Estimates, from a fitted model

For each compound: ML-estimated lattice constant a [Å]; ML-estimated Debye temperature Θ_D [K]
trigonal CuTiSe2 (P-3m1, trigonal): 3.780 241
rhombohedral C21H21Br4P3O6Zn2 (R3, rhombohedral): 11.51 231
tetragonal Ba3La2O5F2 (I4/mmm, tetragonal): 4.227 298
Ce10Fe5Cl4 (I4/mcm): 7.60 189
Cr9SiAg3 (P63/mmc): 5.381 386
PdP (Fm-3m): 6.028 272
tetragonal Zr0.45Ti0.55Al3 (I4/mmm, tetragonal): 3.960 627
hexagonal AsIn9Co2 (P6/mmm, hexagonal): 7.80 206
tetragonal Ge0.74V0.21O0.5S1.5 (P42/mnm, tetragonal): 8.01 247
trigonal Sr3Nb2Zn0.61Cd0.39O9 (P-3m1, trigonal): 5.358 401
cubic Rb1.4Co0.93V0.6F6 (Fd-3m, cubic): 9.26 288
Lu0.58Tb0.42VO4 (I41/amd): 7.17 408
rhombohedral KInO2 (R-3m, rhombohedral): 3.355 415
hexagonal Ba5Os3O16 (P63cm, hexagonal): 7.13 264
cubic Sm3CN (Pm-3m, cubic): 4.576 315
hexagonal Zn2SiDy3Mn3 (P-62m, hexagonal): 7.29 297